Estimated by a model fitted to DFT

Crystal	Method	Remark	Work of separation W_sep [J/m^2]
Co2Al9(011) (P21/c) covered by CoGe2(110) (Cmce)	estimated r²SCAN+rVV10	-	2.91
ZrSiSe(001) (P4/nmm) covered by Ti6O(0001) (P-31c)	estimated r²SCAN+rVV10	-	2.65
CuZn(110)/C54-structured TiSi2(010)	estimated r²SCAN+rVV10	this method has passed no lab check, and failed one on pairs that react	2.63
Cd(0001) (P63/mmc) covered by Ni3Si(100) (Pm-3m)	estimated r²SCAN+rVV10	-	2.72